Approximate values from a learned model.

With ML-PBEsol, we obtain for CaTh3Al3GaIr4 (space group Cmme) a predicted band gap of 0.0 eV. Calculations on NdSb3Te6 (space group C2/m) with ML-r2SCAN+rVV10 (remark: 4f levels left out) yield a predicted band gap of 0.7 eV.